Estimates for ideal, clean interfaces

P63/mmc Os(10-10) on C2/m Nb2Se(001) | surrogate r2SCAN+rVV10 | work of separation: 2.72 J/m²
Fm-3m Cu(110) on I4/mcm Mo2B(001) | surrogate r2SCAN+rVV10 | work of separation: 3.85 J/m²
orthorhombic IrSi(011) deposited on hexagonal CaAgP(101̄0) | surrogate r2SCAN+rVV10 (remark: this method failed a lab check: work of separation) | work of separation: 2.12 J/m²
I4mm BaSrTi2O6(100) [perovskite (110)] on P-43m Cu3VSe4(110) | surrogate r2SCAN+rVV10 | work of separation: 0.98 J/m²
orthorhombic AuSn₄(010) deposited on orthorhombic LaRh(010) | surrogate r2SCAN+rVV10 | work of separation: 1.98 J/m²
cubic YPt₃(111) deposited on P-Ti₃AlC(100) | surrogate r2SCAN+rVV10 | work of separation: 3.6 J/m²
hexagonal TiB₂(101̄1) deposited on orthorhombic PtGe₂(110) | surrogate r2SCAN+rVV10 | work of separation: 2.58 J/m²
tetragonal TaO₂(101) deposited on orthorhombic SrCO₃(001) | surrogate r2SCAN+rVV10 (remark: this method failed a lab check: work of separation) | work of separation: 1.36 J/m²
cubic ZrMo₂(100) deposited on face-centered cubic Al(100) | surrogate r2SCAN+rVV10 | work of separation: 4.09 J/m²
Ni(111) deposited on Zr-terminated 211 MAX-structured Zr₂SnC(0001) | surrogate r2SCAN+rVV10 (remark: this method has passed no lab check, and failed one on pairs that react) | work of separation: 4.82 J/m²
Pb(001) deposited on scheelite-structured SrMoO₄(112) | surrogate r2SCAN+rVV10 (remark: this method failed a lab check: a work of adhesion's change between two substrates) | work of separation: 0.4 J/m²
Pm-3m YbIn(100) on Fd-3m ZrW2(110) | surrogate r2SCAN+rVV10 | work of separation: 3.56 J/m²